Ti5CuTe10(10-1) surface (Cm) / ML-DFT-r2SCAN / surface formation energy: 0.18 J/m^2
GaAgFe2(111) surface (Fm-3m) / ML-DFT-r2SCAN / surface formation energy: 1.42 J/m^2
Bi2NiY6(10-10) surface (P-62m) / ML-DFT-r2SCAN / surface formation energy: 0.86 J/m^2
IrReSi2(110) surface (P21) / ML-DFT-r2SCAN / surface formation energy: 1.98 J/m^2